Approximate values from a learned model for possibly hypothetical materials.

With ML-r²SCAN+rVV10, we obtain for amorphous B₀.₇₁H₀.₂₃N₀.₀₆ (2.274 g/cm3) (remark: a learned potential made the glass) a Young's modulus of 309 GPa.